sulfur in copper at 500 K
functional: ML-DFT (r2SCAN)
free energy of segregation to grain boundaries: -1.0 eV

indium in copper at 500 K
functional: ML-DFT (r2SCAN)
free energy of segregation to grain boundaries: -0.6 eV

tantalum in ruthenium at 800 K
functional: ML-DFT (r2SCAN)
free energy of segregation to grain boundaries: -0.3 eV

mercury in silver at 400 K
functional: ML-DFT (r2SCAN)
free energy of segregation to grain boundaries: -0.2 eV

potassium in titanium at 650 K
functional: ML-DFT (r2SCAN)
free energy of segregation to grain boundaries: -0.5 eV

manganese in tungsten at 900 K
functional: ML-DFT (r2SCAN)
free energy of segregation to grain boundaries: -0.6 eV

nitrogen in platinum at 900 K
functional: ML-DFT (r2SCAN)
free energy of segregation to grain boundaries: -0.3 eV

oxygen in titanium at 750 K
functional: ML-DFT (r2SCAN)
free energy of segregation to grain boundaries: -0.1 eV

magnesium in silver at 550 K
functional: ML-DFT (r2SCAN)
free energy of segregation to grain boundaries: -0.1 eV

Cr in Cu at 900 K
functional: ML-DFT (r2SCAN)
free energy of segregation to grain boundaries: -0.3 eV

tin in gold at 450 K
functional: ML-DFT (r2SCAN)
free energy of segregation to grain boundaries: -0.3 eV

ruthenium in palladium at 450 K
functional: ML-DFT (r2SCAN)
free energy of segregation to grain boundaries: -0.2 eV

gallium in copper at 400 K
functional: ML-DFT (r2SCAN)
free energy of segregation to grain boundaries: -0.2 eV

bismuth in ruthenium at 550 K
functional: ML-DFT (r2SCAN)
free energy of segregation to grain boundaries: -1.1 eV

cobalt in palladium at 900 K
functional: ML-DFT (r2SCAN)
free energy of segregation to grain boundaries: -0.2 eV

yttrium in nickel at 450 K
functional: ML-DFT (r2SCAN)
free energy of segregation to grain boundaries: -1.7 eV